1. 1L-WS₂ covered by amorphous Ta₀.₇Y₀.₃O₂.₂: ML-r²SCAN with hybrid band edges (remark: a learned potential made the glass; this method failed a lab check) conduction band offset (barrier for electrons) 1.21 eV